Estimates, from a fitted model

Columns: ML-estimated room-temperature thermal conductivity [W/(m K)]; ML-estimated atomic volume Ω [Å³]; ML-estimated Debye temperature [kelvin]
Mo4.74Re0.26Si3 | 13.9 14.2 539
YbH3Se3 | 1.63 17.8 195
In2Fe (Fddd) | 9.0 18.6 256
Y2.98Pb0.02Fe5O12 | 6.2 11.8 558
Cd0.82Zn0.18Te | 2.35 32 168
Ho3TaS7 | 0.85 21 289
KZr2Se5 | 2.33 28 188
SrGe2As2 | 2.74 24 285
Ag3GeP7 | 1.56 19.4 321
CoSn3 | 14.2 21 273
Zr1.7Sn2.3 | 10.3 22 303
Ba0.2Hg0.8F2 | 0.79 15.0 194
K2LiAs3Se6 | 0.87 28 170
HfSiTe4 | 1.08 30 176
Cd3ScSb7Si3 | 2.02 28 224
Cr3NO6 | 5.4 10.3 555
stannic chloride | 1.25 32 135
Ba0.2Sn0.8F2 | 0.91 17.7 204
Ru0.9Ir0.1O2 | 25.7 10.5 543
Zr2TlO5 | 2.52 13.8 386
MgTiS3 | 1.89 18.9 389
Rb2OsCl6 | 0.81 27 144
BeMgTe2 | 8.7 27 246
Sb2S2O7 | 2.28 15.0 238
RbInTe2 (I-42d) | 1.01 38 136
BaMg(SiO3)2 | 2.54 13.1 475
Mg0.999Tm0.001CrO4 | 5.1 12.3 525
Er2Hf2O7 | 1.82 12.9 458
Ca4TbFe3O10 | 3.74 12.5 478
ErRuSb | 10.9 21 266
HfAg2Te3 | 0.484 27 147
BaTiS2.96Te0.04 | 0.390 23 285